Crystal & Symmetry & Case & Theory & Remark & Result \\
\hline
Pb & Fd-3m & Ir at infinite dilution & ML-r2SCAN meta-GGA & - & E$_{sol}$ relative to the pure solute element 1.61 eV \\
GaSrAsTe & Cmc2$_{1}$ & (100) surface plane & an ML model of the study of adsorption in HSE06+D4 (starting from r²SCAN+rVV10's structures) & - & HSE06-D4 E$_{ad}$ of O 0.40 eV \\
amorphous SiO$_{2}$/HfO$_{2}$ with a dipole layer of Ga oxide & - & - & ML-r2SCAN meta-GGA & a learned potential made the glass; this method failed a lab check; the HfO2 is largely crystalline & threshold voltage shift 0.134 V \\
a-Ti-Al-La-O (cation ratio Ti:Al:La = 65:28:7) & - & - & ML-r²SCAN+rVV10 & a learned potential made the glass & formation energy -3.33 eV/atom \\
amorphous Al67Zr15Ti12Si6 oxide & - & - & ML-r²SCAN+rVV10 & a learned potential made the glass & gravimetric density 3.64 g cm⁻³ \\
NbCr gate electrode on amorphous HfO$_{2}$ & - & - & ML-r2SCAN meta-GGA & a learned potential made the glass; this method failed a lab check & effective work function (EWF) 3.74 eV \\
Zn0.25Mg0.75S0.4375Te0.5625/Hg0.5625Mg0.4375S on ZnTe(001) & - & - & ML-HSE06 + SOC & this method failed a lab check & valence band offset E$_{v}$(Zn$_{0.25}$Mg$_{0.75}$S$_{0.4375}$Te$_{0.5625}$) − E$_{v}$(Hg$_{0.5625}$Mg$_{0.4375}$S) 0.40 eV \\
Ge$_{5}$SiSb$_{3}$ & P6$_{3}$/mcm & (21-30) surface plane & ML-r2SCAN meta-GGA & - & vacuum work function 4.48 eV \\
P4/mmm CoPt(001) on I-42d CuInS2(101) & - & - & ML-r²SCAN+rVV10 & this method failed a lab check & interface separation energy 2.17 J/m² \\
PtFeSr$_{4}$O$_{8}$ & P1 & - & ML-HSE06 hybrid DFT & - & estimated electronic band gap 0.54 eV \\
LuScPd2 & Fm-3m & Lu and Pd on each other's sites, charge: 0 & ML-r2SCAN meta-GGA & - & formation energy of a close antisite pair 2.35 eV \\
Ni3Sb on β-Ga2O3(010) & - & - & ML-r2SCAN meta-GGA & - & interfacial energy 1.51 J/m² \\
Ga$_{2}$CaO$_{4}$ & Pna2$_{1}$ & chlorine atom occupying an oxygen lattice site (Cl$_{\mathrm{O}}$), at the allowed chemical potentials that minimize its formation energy & ML-r²SCAN with HSE06 band edges & further charges may be stable & defect formation energy with E$_{F}$ halfway between the VBM and CBM 0.45 eV \\
Ti$_{5}$Si$_{3}$ & P6$_{3}$/mcm & - & ML-r2SCAN meta-GGA & - & Drude plasma frequency 2.54 eV \\
YbSi$_{2}$(11-20)/AlInAs$_{2}$(001) [zincblende (100)] & - & - & ML-r²SCAN+rVV10 with HSE06 band edges & this method failed a lab check & electron barrier height 0.67 eV \\
Pd$_{5}$Sr & P6/mmm & (11-20) surface plane & ML-r2SCAN meta-GGA & - & vacuum work function 4.08 eV \\